Estimates, from a fitted model

Table. ML-estimated Vickers hardness [HV].
La-Zn compound LaZn6: 411
Ca-Pt compound CaPt3: 302
Mo0.96V0.04N (molybdenum vanadium nitride): 2749
SiTa3: 1358
cubic Pt-Rh compound Pt0.8Rh0.2 (Fm-3m, No. 225): 80
TbTlPt (P-62m): 317
As0.83P0.17: 239
HfNbB (hafnium niobium boride): 1437
Mg0.16Ni0.84Fe2O4 (magnesium nickel iron oxide): 866
Co19Ge12: 707
Zr-Os-Sn compound ZrOs2Sn: 870
NdGeAg: 342
monoclinic CeAs2H6CO8 (P21/c, No. 14): 274
LuNi3H14C11: 245
POs: 1296
In2P4Zn3: 445